Cs₂PtI₄Br₂ (I4/mmm, no. 139) by ML-r²SCAN+rVV10 -> zero point energy 15.7 meV/atom
In6Cu3Sn3As4P8 (P21/c) by ML-r²SCAN+rVV10 -> zero point energy 33.7 meV/atom
Ba₂La₂ZnTe₂O₁₂ (R-3, no. 148) by ML-r2SCAN -> zero point energy 59.0 meV/atom
LaTiTaO₆ (P312, no. 149) by ML-r2SCAN -> zero point energy 65.1 meV/atom